Machine-learning estimates, not calculations

| crystal | functional | remark | work of interfacial separation [J/m²] |
|---|---|---|---|
| hexagonal Be(10-10)/tetragonal NbRu(101) interface | ML-estimated r2SCAN+rVV10 | - | 4.95 |
| hexagonal PtSb(10-10)/cubic Ta(110) interface | ML-estimated r2SCAN+rVV10 | - | 3.15 |
| cubic Co2FeAl(110)/orthorhombic YScO3(100) interface | ML-estimated r2SCAN+rVV10 | this method failed a lab check: work of separation | 1.39 |
| cubic PbTe(100)/orthorhombic BeAl2O4(010) interface | ML-estimated r2SCAN+rVV10 | - | 0.78 |
| I4/m Ti5Te4(100) on R-3c Zr3O(10-11) | ML-estimated r2SCAN+rVV10 | - | 1.39 |
| trigonal Ta2C(01-11)/orthorhombic GdScO3(001) interface | ML-estimated r2SCAN+rVV10 | this method failed a lab check: work of separation | 2.22 |
| monoclinic Ni3Sn4(001)/trigonal Ag2F(01-11) interface | ML-estimated r2SCAN+rVV10 | - | 1.52 |
| rhombohedral KErS2(10-14)/tetragonal CdSnAs2(110) interface | ML-estimated r2SCAN+rVV10 | - | 0.49 |
| cubic C(110)/orthorhombic TlF(100) interface | ML-estimated r2SCAN+rVV10 | - | 0.47 |
| I4/mmm Mn2Au(103) on Fm-3m ScN(100) | ML-estimated r2SCAN+rVV10 | this method failed a lab check: work of separation | 1.62 |
| P4/mmm TiAl(101) on Fddd Ag2SO4(011) | ML-estimated r2SCAN+rVV10 | this method failed a lab check: work of separation | 2.01 |
| tetragonal In(101)/GaSe(0001) [P-6m2] interface | ML-estimated r2SCAN+rVV10 | this method failed a lab check: work of separation | 0.33 |